{"formula": "double perovskite Ca2NiO6Os", "xc": "ML-r2SCANh", "predicted minimum vertical gap between the valence and conduction bands [eV]": 0.95}
{"formula": "GaLa4Sc3", "sg": "R-3m", "xc": "ML-r²SCAN", "atomic volume [Å3/atom]": 30.0}
{"formula": "BaGa2O4", "sg": "P-31m", "xc": "ML-r2SCANh, of the electrons alone, at long wavelengths", "refractive index": 1.77}
{"formula": "FeMo26", "sg": "Im-3m", "xc": "ML-r²SCAN", "Young modulus [GPa]": 316}
{"formula": "Ca2Ir2SrTi2", "sg": "R-3m", "xc": "ML-r2SCAN+rVV10", "33 component of the elastic stiffness tensor in Voigt notation [GPa]": 40}
{"formula": "Rb2ReCl6", "sg": "Fm-3m", "xc": "ML-r2SCAN+rVV10", "m*_DOS,h [m_0]": 4.4}
{"formula": "Hf3Te2C2", "sg": "R-3m", "xc": "ML-r²SCAN", "calculated density [g/cm3]": 9.8}
{"formula": "Al2N", "sg": "Fddd", "xc": "ML-r²SCAN", "density of electronic states at εF [per eV per atom]": 0.145}